Surrogate-model predictions

ML-estimated HSE06 gives a Si-site vacancy complexed with a Cl interstitial defect in 4H-silicon carbide (P6₃mc) (remark: shallow levels aren't counted) a transition level ε(2-/3-) measured from the VBM of 2.92 eV.
ML-predicted HSE06 predicts that a hafnium divacancy in m-hafnium oxide (remark: shallow levels aren't counted) has a transition level ε(2-/3-) measured from the VBM of 2.19 eV.
surrogate HSE06 predicts that migration of the Fe interstitial in aluminum nitride (+1 charge state) has a migration barrier of 1.25 eV.
ML-HSE06 gives a N interstitial defect complexed with a vanadium interstitial defect in 2H-molybdenum disulfide (P6₃/mmc) (remark: shallow levels aren't counted) a transition level ε(2+/1+) measured from the VBM of 0.11 eV.
ML-predicted HSE06 gives an Ag-for-Ti substitution complexed with an I-for-O substitution in anatase titanium dioxide (I4₁/amd) (remark: shallow levels aren't counted) a transition level ε(2+/0) measured from the VBM of 1.39 eV.
surrogate HSE06 predicts that a Fe interstitial defect complexed with a Na interstitial defect in gallium nitride has a binding energy E_b (Feᵢ• + Naᵢ• ⇌ (Feᵢ-Naᵢ)••, positive if bound) of -0.29 eV.
ML-estimated HSE06 gives Sr on Be's site next to interstitial N in wurtzite BeO (P63mc) a binding energy E_b (Sr(Be)× + Nᵢ′′′ ⇌ (Sr(Be)-Nᵢ)′′′, positive if bound) of 1.17 eV.
ML-r2SCAN gives C migration by the vacancy mechanism in GaAs (F-43m) (zinc-blende, on As's site, paired with a vacancy of As, charge +2) a migration barrier of 2.32 eV.
ML-estimated r2SCAN gives migration of the Cl interstitial in alumina (R3̄c) (corundum, +3 charge state) a migration barrier of 2.8 eV.
ML-estimated HSE06 gives a Ca-for-Zr substitution complexed with a N-for-O substitution in ordered Hf₀.₅Zr₀.₅O₂ (Pc) (an ordered alloy) a binding energy E_b (Ca(Zr)′′ + N(O)• ⇌ (Ca(Zr)-N(O))′, positive if bound) of 0.62 eV.
ML-predicted HSE06 predicts that a Be interstitial defect complexed with a H interstitial defect in alpha-quartz silica (P3₂21) (remark: shallow levels aren't counted) has a transition level ε(1+/1-) measured from the VBM of 6.79 eV.
ML-estimated HSE06 predicts that a P-for-Zr substitution complexed with a Zr interstitial in monoclinic zirconia (P2₁/c) has a binding energy E_b (P(Zr)′ + Zrᵢ•• ⇌ (P(Zr)-Zrᵢ)•, positive if bound) of 2.92 eV.